Machine-learning estimates, not calculations

{"formula": "cubic NbC(100)/hexagonal Ru7B3(11-20) junction", "xc": "estimated r2SCAN+rVV10", "work of separation [J/m²]": 3.7}
{"formula": "tetragonal MoSi2(110)/rhombohedral Bi3Se4(0001) junction", "xc": "estimated r2SCAN+rVV10", "work of separation [J/m²]": 1.28}
{"formula": "bcc Na(110)/orthorhombic BaPbO3(121) junction", "xc": "estimated r2SCAN+rVV10", "remark": "this method failed a lab check: work of separation", "work of separation [J/m²]": 2.11}
{"formula": "cubic GeTe(111)/orthorhombic Ag5SbS4(110) junction", "xc": "estimated r2SCAN+rVV10", "work of separation [J/m²]": 0.67}
{"formula": "tetragonal Nb4N5(100)/hexagonal Ta3AlC2(0001) junction", "xc": "estimated r2SCAN+rVV10", "work of separation [J/m²]": 3.77}
{"formula": "face-centered cubic Ni(100)/chalcopyrite AgGaTe2(110) junction", "xc": "estimated r2SCAN+rVV10", "remark": "this method failed a lab check: work of separation", "work of separation [J/m²]": 2.04}
{"formula": "hexagonal Hf(10-11)/tetragonal BaWO4(001) junction", "xc": "estimated r2SCAN+rVV10", "remark": "this method failed a lab check: work of separation", "work of separation [J/m²]": 2}
{"formula": "trigonal Ti6O(0001)/rhombohedral BaSnF6(11-20) junction", "xc": "estimated r2SCAN+rVV10", "remark": "this method failed a lab check: work of separation", "work of separation [J/m²]": 3.36}
{"formula": "cubic HfC(100)/rhombohedral Th3N4(0001) junction", "xc": "estimated r2SCAN+rVV10", "remark": "this method failed a lab check: work of separation", "work of separation [J/m²]": 1.72}
{"formula": "orthorhombic Cu2SnTe3(101)/trigonal AgScSe2(0001) junction", "xc": "estimated r2SCAN+rVV10", "remark": "this method failed a lab check: work of separation", "work of separation [J/m²]": 1.01}
{"formula": "tetragonal Nb5Te4(100)/trigonal Li2CeP2(0001) junction", "xc": "estimated r2SCAN+rVV10", "remark": "this method failed a lab check: work of separation", "work of separation [J/m²]": 0.23}
{"formula": "P63/mmc Ru(10-11) on P6222 TaGe2(10-10)", "xc": "estimated r2SCAN+rVV10", "work of separation [J/m²]": 4.59}